Machine-learning estimates, not calculations

Crystal & Theory & Remark & Interfacial work of separation [J/m2] \\
\hline
Pbcn AlTaO4(010) on Pm-3m RbAu(110) & ML-r2SCAN+rVV10 & - & 0.69 \\
YPtSb (110)/K$_{2}$SiF$_{6}$ (110) stack & ML-r2SCAN+rVV10 & - & 0.42 \\
SrGeTeO$_{6}$ (11$\bar{2}$2)/Mg$_{2}$Si (111) stack & ML-r2SCAN+rVV10 & - & 2.05 \\
Al (111)/MgF$_{2}$ (100) stack & ML-r2SCAN+rVV10 & this method failed a lab check: work of separation & 0.23 \\
Au (110)/Ti$_{3}$Se$_{4}$ (10$\bar{1}$0) stack & ML-r2SCAN+rVV10 & - & 1.62 \\
NbAu$_{2}$ (10$\bar{1}$1)/CdO (100) stack & ML-r2SCAN+rVV10 & this method failed a lab check: work of separation & 2.04 \\
OsAs$_{2}$ (101)/AcOCl (001) stack & ML-r2SCAN+rVV10 & - & 0.79 \\
Fm-3m TbAs(100) on P42/mnm IrO2(101) & ML-r2SCAN+rVV10 & - & 2.32 \\
Fm-3m NbN(100) on P42/mnm CoGa3(001) & ML-r2SCAN+rVV10 & - & 2.05 \\
R-3m KYS2(10-14) on Fm-3m CrN(100) & ML-r2SCAN+rVV10 & - & 0.79 \\
Rh$_{2}$P (110)/SiTe$_{2}$ (0001) stack & ML-r2SCAN+rVV10 & - & 1.49 \\
Si (100)/Sm$_{2}$O$_{2}$Te (102) stack & ML-r2SCAN+rVV10 & - & 1.56 \\
P63/mmc Zr(0001) on Pnma NiGe(001) & ML-r2SCAN+rVV10 & - & 4.16 \\
VTc (111)/hexagonal ZnS (10$\bar{1}$0) stack & ML-r2SCAN+rVV10 & this method failed a lab check: work of separation & 2.05 \\
Ni(111) on MoC(10−11) (tungsten carbide structure) & ML-r2SCAN+rVV10 & this method has passed no lab check, and failed one on pairs that react & 4.06 \\
CuAu (101)/NaCl (100) stack & ML-r2SCAN+rVV10 & this method failed a lab check: work of separation & 0.4 \\
Pd$_{4}$S (100)/Ag (111) stack & ML-r2SCAN+rVV10 & - & 2.88 \\
Ca$_{2}$PI (0001)/cubic ZnS (111)B stack & ML-r2SCAN+rVV10 & - & 0.2 \\
Ba (110) in contact with LiCl (001) (rock salt type) & ML-r2SCAN+rVV10 & this method failed a lab check: a work of adhesion's change between two substrates & 0.37 \\
FeNi$_{3}$ (110)/CuAu (110) stack & ML-r2SCAN+rVV10 & - & 3.22 \\
VNi$_{3}$ (001)/Nb$_{5}$Si$_{3}$ (110) stack & ML-r2SCAN+rVV10 & - & 4.82 \\
MgPd (110)/NiGe (001) stack & ML-r2SCAN+rVV10 & - & 2.3 \\
Cmcm Pd3S(110) on Cmce KO(010) & ML-r2SCAN+rVV10 & this method failed a lab check: work of separation & 1 \\
Al (110)/AgCuS (001) stack & ML-r2SCAN+rVV10 & this method failed a lab check: work of separation & 1.94 \\